# Values estimated by a neural network for possibly hypothetical materials (not simulated directly)

According to ML-r2SCAN, SrCu3Au (I4mm) has an E$_{coh}$ of 3.6 eV per atom.
At the ML-r2SCAN level, Li$_8$Te$_3$S (P2/c) shows an E$_{coh}$ of 3.1 eV per atom.
At the ML-r2SCAN level, TiAs$_2$ (Pnma) shows an E$_{coh}$ of 4.2 eV per atom.
According to ML-r2SCAN, V2MoPd9 (P4/mmm) has an E$_{coh}$ of 4.5 eV per atom.
According to ML-r2SCAN+rVV10, FeNbMoO$_7$ (P2/c) has an E$_{coh}$ of 6.0 eV per atom.
According to ML-r2SCAN+rVV10, Ba$_2$SiAsSe (Pmmn) has an E$_{coh}$ of 4.4 eV per atom.
According to ML-r2SCAN, LaThGa$_6$Pd$_{11}$ (Fm$\bar{3}$) has an E$_{coh}$ of 4.5 eV per atom.
According to ML-r2SCAN, Co$_3$RhC (Pm$\bar{3}$m) has an E$_{coh}$ of 5.2 eV per atom.
At the ML-r2SCAN+rVV10 level, Na$_2$InGaTe$_4$ (P1) shows an E$_{coh}$ of 2.9 eV per atom.
At the ML-r2SCAN+rVV10 level, C$_{17}$H$_{16}$N$_4$ (Pc) shows an E$_{coh}$ of 5.1 eV per atom.
At the ML-r2SCAN level, Ca$_{12}$TiZn$_3$CrCu$_4$ (P4/mmm) shows an E$_{coh}$ of 2.6 eV per atom.
According to ML-r2SCAN+rVV10, Bi$_2$PdHfSe$_6$ (P1) has an E$_{coh}$ of 3.9 eV per atom.